Approximate values: calculated results with some random noise added.

For Sb in place of N at the interface of AlN on GaN(0001) (2.85×10¹⁴ per cm²), approximate HSE06 gives the segregation energy (from the interior of GaN) as 0.04 eV.
When As in place of P at the interface of In0.5Al0.5P on In0.5Ga0.5P(001) (1.55×10¹⁴ per cm²) is treated with approximate r²SCAN, the segregation energy (from the interior of In0.5Al0.5P) is about -0.05 eV.
For a system consisting of interstitial Br at the Si/Si<sub>0.75</sub>Ge<sub>0.25</sub>(001) interface (1.66×10¹⁴ cm⁻²) (remark: the alloy is an ordered stand-in), the approximate r²SCAN segregation energy (from the interior of Si) is about 0.04 eV.
At the approximate HSE06 level, the segregation energy (from the interior of Al0.25Ga0.75N) for Bi in place of N at the interface of Al0.25Ga0.75N on GaN(0001) (2.85×10¹⁴ per cm²) is about -0.4 eV.
The approximate HSE06 functional places the segregation energy (from the interior of Si) for In_Ge or In_Si at the Si<sub>0.5</sub>Ge<sub>0.5</sub>/Si(111) interface (1.95×10¹⁴ cm⁻²) (remark: the alloy is an ordered stand-in) at -0.2 eV.
The short answer is that the approximate HSE06 segregation energy (from the interior of Ge) for Br in an interfacial interstitial site of the Ge-on-Si(111) heterostructure (1.95×10¹⁴ cm⁻²) (remark: another sort of site lies lower) is about -0.03 eV.
For In in place of Ge or Si at the interface of Si0.75Ge0.25 on Si(110) (0.6×10¹⁴ per cm²) (remark: the alloy is an ordered stand-in), the segregation energy (from the interior of Si) at the approximate r²SCAN level of theory is about -0.15 eV.
For a substitutional Mg impurity (Al or Ga site) at the AlN/GaN(0001) interface (2.85×10¹⁴ cm⁻²), we find the approximate HSE06 segregation energy (from the interior of AlN) to be about -0.19 eV.
Within the approximate HSE06 approximation, the segregation energy (from the interior of In0.5Ga0.5As) for C substituting for As at the In<sub>0.5</sub>Al<sub>0.5</sub>As/In<sub>0.5</sub>Ga<sub>0.5</sub>As(001) heterointerface (1.44×10¹⁴ cm⁻²) takes the value -0.2 eV.
Question: For S in place of As or P at the interface of In0.5Ga0.5As on InP(001) (1.43×10¹⁴ per cm²), what is the segregation energy (from the interior of InP) in approximate r²SCAN? Answer: -0.02 eV.
Note on Te substituting for P at the In<sub>0.5</sub>Al<sub>0.5</sub>P/In<sub>0.5</sub>Ga<sub>0.5</sub>P(001) heterointerface (0.78×10¹⁴ cm⁻²): segregation energy (from the interior of In0.5Ga0.5P) with approximate r²SCAN is about 0.0 eV.
Property: segregation energy (from the interior of Al0.5Ga0.5As); system: Sb substituting for As at the Al<sub>0.5</sub>Ga<sub>0.5</sub>As/GaAs(001) heterointerface (1.56×10¹⁴ cm⁻²); approximate r²SCAN value: about -0.15 eV.
For reference, the approximate r²SCAN segregation energy (from the interior of Al0.25Ga0.75N) for B in place of Al or Ga at the interface of Al0.25Ga0.75N on GaN(0001) (2.85×10¹⁴ per cm²) is 0.00 eV.
The approximate r²SCAN value of the segregation energy (from the interior of GaAs) for the copper interstitial at the interface between In<sub>0.25</sub>Ga<sub>0.75</sub>As and the GaAs(001) substrate (1.56×10¹⁴ cm⁻²) is about -0.15 eV.
Question: For Pb incorporated on Ge or Si sites at the boundary between the Ge layer and the underlying Si(001) (1.69×10¹⁴ cm⁻²), what is the segregation energy (from the interior of Si) in approximate r²SCAN? Answer: about -0.08 eV.
Within the approximate r²SCAN approximation, the segregation energy (from the interior of Si0.75Ge0.25) for Be in place of Ge or Si at the interface of Si on Si0.75Ge0.25(001) (0.83×10¹⁴ per cm²) (remark: the alloy is an ordered stand-in) takes the value about 0.0 eV.
